Estimates, from a fitted model

ML-estimated total thermal conductivity [W/(m K)]:
Li9MnSTe5Tl | 1.1
Zr1.12Ir0.9604Co0.0196Sb0.9 | 7.8
YClO4 | 2.8
CaGeN2 | 13
TcSb2S (space group Im-3) | 4.0
AlGa3Te6 | 1.4
BaIn2Se6Si | 0.54
FeSbSe2O (space group #129) | 1.8
Sr2CaAs2 | 1.9
Ta3VSe6 | 2.0
Eu3Ta11Nb8Ni2 | 13
Mn4NiBi2 | 3.7
Ca5La2Sb6 | 1.3
Y2O | 11
Te0.7Se0.3 | 1.4
Gd0.95Sc0.05VO4 | 7.7
GeBi2N2O8 | 1.1
Sr2ZnGe1.9Sn0.1S6Te | 0.79
FeO0.98Se0.02 | 5.5
silicon mononitride (SiN) | 100
DyFeGa3B6O16 | 4.6
Re3S4Cl | 2.3
Sb2Se1.74S1.26 | 1.0
GdAgSeO | 1.6